Estimates, from a fitted model

Columns: ML-estimated Debye temperature θ_D [K]; ML-estimated volume per atom V₀ [Å³]; ML-estimated melting point [K]; ML-estimated ΔH_f [eV atom⁻¹]; ML-estimated highest optical phonon frequency [cm⁻¹]
Ag0.2Au0.1Se0.007Te0.693, 170, 28.0, 789, -0.06, 170
Er3TlH2O, 240, 16.94, 1467, -1.32, 860
V0.04Nb0.96, 270, 17.92, 2507, -0.02, 230
CaI5Sn, 120, 41.8, 702, -0.99, 190
germanous oxide, 380, 15.04, 1023, -1.41, 570
Ba2Bi, 140, 43.4, 1461, -0.93, 110
TaSe1.7S0.3, 200, 21.6, 1551, -0.95, 340
LiNdGa3.8Pt0.2, 320, 18.64, 1208, -0.59, 320
Gd0.12LuBi1.88IO4, 250, 17.97, 1499, -2.09, 540
Tb2GdIn6, 200, 25.1, 1463, -0.58, 180
Li0.02Cu0.98Co2Se4, 250, 17.55, 1109, -0.38, 290
Zn3Ta2Se9, 190, 24.3, 1259, -0.74, 280
BaAg2Te2SnS2, 160, 28.8, 1081, -0.76, 320
Tm3Mn3Ga2Ge (P-62m, no. 189), 300, 19.47, 1527, -0.57, 260
F3Ge6.69Al0.31, 250, 19.33, 719, -0.99, 410
Ga0.61Fe0.39Sb, 270, 21.9, 893, -0.15, 240
Ga3Nb2Ti3 (P6_3/mcm, no. 193), 420, 16.53, 1875, -0.47, 320
Tb7Nb3, 180, 27.2, 1432, 0.01, 160
V0.89Ta0.11, 340, 14.30, 2085, -0.06, 300
HoCd2As2, 240, 24.0, 1426, -0.72, 190
LaNi2P1.7Ge0.3, 410, 15.72, 1726, -0.99, 340
KFe2Te3, 160, 29.5, 1019, -0.46, 260
Mn6Ni3Sn4Rh2, 280, 15.15, 1373, -0.33, 240
vanadium digermanide, 490, 14.89, 1442, -0.17, 290
Mo0.9Pd0.1, 390, 15.52, 2225, 0.02, 280
NaBa4MnS4(CS3)2, 220, 24.7, 1220, -1.43, 980
TbMg2Sb2, 260, 27.7, 1601, -0.80, 250
VTlS2, 220, 20.6, 1274, -0.84, 380
LaCo2, 210, 16.89, 1274, -0.10, 230
Zr0.155Au0.845, 180, 17.43, 1404, -0.32, 180
CaClAu4, 160, 20.3, 1225, -0.62, 220
RbSbSe, 150, 36.4, 823, -0.78, 210